Estimates for ideal, clean interfaces

Zr₃AlN(021)/Sr₂PdO₃(001) by ML-estimated r2SCAN+rVV10 (remark: this method failed a lab check: work of separation) => interface separation energy 1.69 J/m²
NbIr₃(100)/Gd₃NbO₇(010) by ML-estimated r2SCAN+rVV10 (remark: this method failed a lab check: work of separation) => interface separation energy 1.44 J/m²
Cu₂GeTe₃(010)/TiSi(110) by ML-estimated r2SCAN+rVV10 => interface separation energy 1.28 J/m²
Nb₅Si₃(101)/Pd₂Ge(11-21) by ML-estimated r2SCAN+rVV10 => interface separation energy 3.56 J/m²
corundum-structured Ga₂O₃(0001)–La(001) interface by ML-estimated r2SCAN+rVV10 (remark: this method failed a lab check: a work of adhesion's change between two substrates) => work of interfacial separation per unit area 2.66 J/m²
NaMgF₃(001)/LaGaO₃(100) by ML-estimated r2SCAN+rVV10 => interface separation energy 2.05 J/m²
Ti₂AlC(0001)/LaRh₂(111) by ML-estimated r2SCAN+rVV10 => interface separation energy 3.22 J/m²
Li(100)/Lu₂Ti₂O₇(110) by ML-estimated r2SCAN+rVV10 (remark: this method failed a lab check: work of separation) => interface separation energy 1.4 J/m²